These calculated values have been blurred a little, so none is exact.

We consider the In0.4375Al0.5625As0.4375Sb0.5625/In0.6875Ga0.3125As0.625Sb0.375 interface, pseudomorphic on GaSb(001), for which the approximate HSE06+SOC VBO (In0.4375Al0.5625As0.4375Sb0.5625 − In0.6875Ga0.3125As0.625Sb0.375) is about -0.3 eV.
With approximate r2SCAN meta-GGA, the vacancy formation energy (VFE) for V_{Au}-mediated Mo_{Au} diffusion in fcc Au (Fm-3m) is about 0.64 eV.
For reference, the approximate HSE06 hybrid DFT metastable (-/2-) thermodynamic transition level below the conduction band edge for Si on La's site next to Zr on La's site in hexagonal La2O3 (P-3m1) (remark: the host may rearrange around Si_La–Zr_La(-2)) is 1.2 eV.
For the (7+/5+) thermodynamic transition level above the valence band edge for a complex of substitutional C on the O site and substitutional Nb on the Hf site in m-HfO2 (remark: C_O–Nb_Hf(+7) may not be converged; C_O–Nb_Hf(+5) may not be converged), the approximate PBE0 value is about 1.9 eV.
Modelling V_{La}-mediated Zr_{La} diffusion in hexagonal La2O3 (P-3m1, doubly negative) with approximate r2SCAN meta-GGA, one finds that the upper bound on the 3D migration barrier is about 3.00 eV.
Using approximate HSE06 hybrid DFT, we find that the (-/2-) thermodynamic transition level above the valence band edge for Nb on W's site next to a vacancy of W in 2H-WS2 (P63/mmc) is about 0.5 eV.
For substitutional Sb on Ge or Si sites at the Si0.75Ge0.25/Si(110) interface (0.6×10¹⁴ cm⁻²) (remark: the alloy is an ordered stand-in), the E(solute at interface) − E(solute in bulk Si0.75Ge0.25) expected from approximate r2SCAN meta-GGA is 0.01 eV.
Approximate r2SCAN meta-GGA association energy (energy released on pairing) for Al_{Si} (q = -1) + Mg_{Si} (q = -2) → (Al_{Si}-Mg_{Si}) (q = -3) for a complex of substitutional Al on the Si site and substitutional Mg on the Si site in beta-Si3N4 (P6_3/m): -1.69 eV.
Based on approximate HSE06 hybrid DFT, the association energy (energy released on pairing) for neutral pair from neutral constituents for a complex of substitutional Al on the Si site and substitutional O on the N site in beta-Si3N4 (P6_3/m) (remark: the host may rearrange around O_N(0)) is estimated at 4.70 eV.
Applied to ZrSe2 on WTeS (remark: this method failed a lab check: barrier for holes), approximate r²SCAN+rVV10 with HSE06 band edges gives the VBO (WTeS − ZrSe2) as about 0.4 eV.
If approximate r²SCAN+rVV10 with HSE06 band edges is used for tetragonal Ba3TiS5(001)/cubic PbSe(100), the resulting CBO (Ba3TiS5 − PbSe) is 0.99 eV.
Modelling Cmcm InPO4(010) on Fm-3m CaO(100) with approximate r²SCAN+rVV10, one finds that the work of separation (WoS) is 0.53 J m⁻².
The approximate HSE06 hybrid DFT functional places the association energy (energy released on pairing) for neutral pair from neutral constituents for a complex of a substitutional S impurity and a substitutional Se impurity in Si-I at 2.58 eV.
